Properties predicted by machine learning for real and hypothetical materials

crystal, symmetry, system, theory, remark, result
In1 Li1 O8 Rh4, No. 216, -, ML-r²SCAN, -, shear modulus μ 49 GPa
Ni1 W2 Y1 Zn2, No. 65, -, ML-r²SCAN, -, predicted Eg 0.00 eV
interface between Sr(001) and KCl(001), -, -, ML-r²SCAN+rVV10, this method failed a lab check, W_sep 0.19 J/m^2
Sb solute in Ag at 500 K, -, -, ML-r²SCAN, -, Gibbs free energy of grain boundary segregation -0.18 eV
K6 S2 Se1, No. 13, -, ML-HSE, -, predicted Eg 2.91 eV
NdMg₂(110) [Fd3̄m] on a Zr₃Te(101) [I4̄] substrate, -, -, ML-r²SCAN+rVV10, this method failed a lab check, W_sep 2.17 J/m^2
B solute in Ir at 750 K, -, -, ML-r²SCAN, -, Gibbs free energy of grain boundary segregation -1.62 eV
Al1 Be1 Cl1 Li4 O12 Si4, No. 82, for T = 300 K, ML-r²SCAN, -, κL (isotopically pure) 8.3 W/mK
InAlAs₂(110) contacted by PdSn₄, -, -, ML-r²SCAN with HSE06 band edges, this method failed a lab check, n-type Schottky barrier height 0.65 eV
Ga9 Ni1 Pt2 Sc24, No. 65, -, ML-r²SCAN, -, formation energy from the elements -0.57 eV per atom
Rb2Cu4I3Br5, P1, -, ML-r²SCAN+rVV10, -, electron effective mass 2.28 m₀
As4 Cu6 Sr1, No. 139, (110) slab, ML-r²SCAN, -, work function 4.38 eV
Ba3Zn2In3, Cmcm, -, ML-r²SCAN, -, unscreened plasma frequency 2.42 eV
Cr4Fe3Ir27Au2, P-42m, -, ML-r²SCAN, -, predicted Eg 0.00 eV
ML MoS₂/Tl(101̄0) interface, -, -, ML-r²SCAN+rVV10 with HSE06 band edges, this method failed a lab check, n-type Schottky barrier height 0.24 eV
Al4 O15 Sr6 Y2, No. 5, "Ni substitutional on Y (NiY), growth conditions most conducive to defect formation", ML-r²SCAN with HSE06 band edges, further charges may be stable, formation energy for EF in the middle of the band gap 0.49 eV
InAs(100) contacted by La₃Se₄, -, -, ML-r²SCAN, -, γ_int 0.45 J/m^2
BaSnO3/KNbO3 on LaInO3(001), -, -, an ML model of a dielectric-dependent hybrid+SOC, this method failed a lab check, Ec(KNbO₃) - Ec(BaSnO₃) 0.13 eV
YSb on AlGaN2(000-1), -, -, ML-r²SCAN with HSE06 band edges, this method failed a lab check, n-type Schottky barrier height 1.79 eV
Au2 S3 Si1, No. 36, -, ML-r²SCAN+rVV10, -, hole mass 0.68 m₀
a-W₀.₄₁Al₀.₃₇La₀.₂₂O₂.₁₁, -, -, ML-r²SCAN, a learned potential made the glass, ε(0) 11.5
a-Si₀.₇₄Ta₀.₁₆Sr₀.₁O₁.₉₈, -, -, ML-r²SCAN+rVV10, a learned potential made the glass, modulus of elasticity 64 GPa
IrSiTe, P21/c, at 300 K, ML-r²SCAN, -, κL (isotopically pure) 27.0 W/mK
Al3 Ca2 Cu2 La4 Li1, No. 2, "(Li_Al + Al_Li) defect complex, charge: 0", ML-r²SCAN, -, formation energy of a close antisite pair 0.21 eV